Task: estimate the ML-r²SCAN+rVV10 result for orthorhombic ordered CrSeI₀.₅Cl₀.₅ (Pmm2, No. 25).
Answer: estimated band gap 0.39 eV

Task: estimate the ML-r²SCAN on a learned potential's paths result for diffusion of interstitial In in fcc In (path: the easiest).
Answer: migration barrier 0.01 eV